Approximate values from a learned model for possibly hypothetical materials (not simulated directly)

Formula; Symmetry; Theory; Remark; Result
BaPdIrO6; P-31c; ML-r2SCAN meta-GGA; -; G 35.3 GPa
K0.5Ag0.5Nb0.75Sb0.25O3/Ca0.5Ba0.5GeO3 grown on BaHf0.25Ti0.75O3(001); -; an ML model of a dielectric-dependent hybrid with spin–orbit coupling; this method failed a lab check; valence-band edge of K0.5Ag0.5Nb0.75Sb0.25O3 above that of Ba0.5Ca0.5GeO3 -0.11 eV